Estimates from a network trained on simulations for known or invented materials (not first-principles results)

Compound, Symmetry, Method, Remark, Estimated band-gap energy [eV]
Ac2TlRb3O6, No. 148, ML-HSE, -, 2.80
CsNaUCl6, P-31c, ML-HSE, -, 3.38
Cs3Pr2I5Cl5F5, C2/c, ML-HSE, 4f levels left out, 2.49
AlIn2MnS6, No. 14, ML-DD-r2SCANH with spin-orbit coupling, -, 1.24
Sr6PAs2Cl3, No. 12, ML-HSE, -, 2.04
NaMg4V3O12, R-3m, ML-HSE, -, 4.80
Ca7Sr2, No. 162, ML-HSE, -, 0.00
barium triselenide, No. 113, ML-DD-r2SCANH with spin-orbit coupling, -, 2.15
Ra4Ba2Si3Te12, No. 4, ML-HSE, -, 1.80
BeMgTe2, No. 31, ML-HSE, -, 2.71
PbMn2O6, No. 136, ML-HSE, -, 1.54
MgSi2Se5, No. 12, ML-DD-r2SCANH with spin-orbit coupling, -, 3.06
RbPbI3, C2, ML-DD-r2SCANH with spin-orbit coupling, -, 3.10
PtMgSbO6, No. 163, ML-HSE, -, 0.00
MoTi2ZnO8, No. 13, an ML model of an optimally tuned hybrid with spin-orbit coupling, -, 3.87
Y2InTeSeCl5, C2, ML-HSE, -, 3.08
Ti3SnC4, Pm-3m, ML-HSE, -, 0.00
La3In5O12, Ia-3d, ML-HSE, -, 3.61
Sr4CuO5, P21/c, ML-HSE, -, 3.44
Y3LiSiS7, No. 4, ML-HSE, -, 3.16
Fe2SiTe4, No. 70, ML-HSE, -, 0.93
Ta2Cu4Au2TeSe7, No. 8, ML-HSE, -, 1.85
Bi5GdGe6Te15, No. 157, ML-HSE, -, 1.17
Mg11VSe4O8, I-4, ML-HSE, -, 1.89